{"formula": "KNa₄Cl₅ (potassium sodium chloride)", "sg": "R3̄m", "xc": "ML-DFT-r2SCAN", "optical dielectric constant calculated with r2SCAN": 2.4}
{"formula": "Ti-Ru-V compound TiRu₂V", "sg": "F4̄3m", "xc": "ML-DFT-r2SCAN", "incompressibility [GPa]": 240}
{"formula": "Ge₀.₃₆Se₀.₁₉S₀.₄₅ glass", "xc": "ML-r²SCAN with HSE06's shift", "remark": "a learned potential made the glass; this method failed a lab check", "predicted Tauc gap [eV]": 1.9}
{"formula": "Ba2 Bi3 Gd3 O13 Te1(001) slab", "sg": "C2/m", "xc": "ML-DFT-r2SCAN", "surface energy σ [J/m²]": 0.6}
{"formula": "copper niobium sulfide", "sg": "P4̄3m", "case": "one copper and one niobium atom with their lattice sites swapped, charge: 0", "xc": "ML-DFT-r2SCAN", "antisite pair formation energy (nearby sites) [eV]": 3.2}
{"formula": "Sr₂YCoO₅ (strontium yttrium cobalt oxide)", "sg": "P4/mmm", "xc": "ML-DFT-r2SCAN", "incompressibility [GPa]": 127}
{"formula": "Pd₅Hg₄C₃ (palladium mercury carbide)", "sg": "R3̄m", "xc": "ML-DFT-r2SCAN", "resistivity ρ at 300 K [uOhm cm]": 24}
{"formula": "silicon titanium magnesium oxynitride glass (Ti/(Si+Ti+Mg) = 0.27, Mg/(Si+Ti+Mg) = 0.13, N/(N+O) = 0.18)", "xc": "ML-DFT-HSE06", "remark": "a learned potential made the glass", "predicted band gap including tail states [eV]": 3.4}
{"formula": "F18 Ge1 Rb6 Si2", "sg": "Pnn2", "xc": "ML-DFT-r2SCAN", "ΔHf [eV atom⁻¹]": -3.2}
{"formula": "amorphous Si70Al30 oxynitride with 49% N", "xc": "ML-r²SCAN+rVV10", "remark": "a learned potential made the glass", "dens. [g/cm^3]": 2.9}
{"formula": "Na₂PtI₆ (sodium platinum iodide)", "sg": "P3̄1m", "xc": "ML-r²SCAN+rVV10", "ΔHf [eV atom⁻¹]": -0.7}
{"formula": "CuNiKS₃ (copper nickel potassium sulfide)", "sg": "P2₁2₁2₁", "xc": "ML-DFT-r2SCAN", "optical permittivity ε_opt": 9}
{"formula": "cubic RuAl(110) deposited on trigonal MgCl₂(0001)", "xc": "ML-r²SCAN+rVV10 with HSE06 band edges", "remark": "this method failed a lab check", "n-type SBH [eV]": 2.2}
{"formula": "InGaAs (12.5% In)–Al₀.₅₆₂₅Ga₀.₄₃₇₅As₀.₈₇₅Sb₀.₁₂₅ heterointerface on GaAs(001)", "xc": "ML-HSE06 + spin-orbit coupling", "remark": "this method failed a lab check", "valence-band edge of In₀.₁₂₅Ga₀.₈₇₅As above that of Al₀.₅₆₂₅Ga₀.₄₃₇₅As₀.₈₇₅Sb₀.₁₂₅ [eV]": 0.1}
{"formula": "Ba3 Ge1 O5", "sg": "I4/mcm", "case": "barium vacancy (V_Ba) diffusion, ion charge: 2, path: the easiest", "xc": "ML-HSE06 on a learned potential's paths", "activation barrier for hopping [eV]": 1.1}
{"formula": "Co-Ni-Al compound Co₂Ni₅Al", "sg": "I4/mmm", "case": "(001) face", "xc": "ML-DFT-r2SCAN", "electron work function [eV]": 4.5}